Estimated by a model fitted to DFT

ML-estimated r2SCAN+rVV10 run on orthorhombic SnS (100)/rhombohedral NaTmS₂ (0001) interface finished: separation work = 0.3 J/m2
ML-estimated r2SCAN+rVV10 run on Fm-3m Co(110) on Fm-3m Li2Te(110) (remark: this method failed a lab check: work of separation) finished: separation work = 1.2 J/m2
ML-estimated r2SCAN+rVV10 run on CuZn (110) bonded to β-NaFeO2-structured MgSiN₂ (100) (remark: this method failed its lab check) finished: ideal work of separation (W_sep) = 1.6 J/m2
ML-estimated r2SCAN+rVV10 run on hexagonal Zr (10-11)/trigonal Ag₂F (01-11) interface finished: separation work = 3.4 J/m2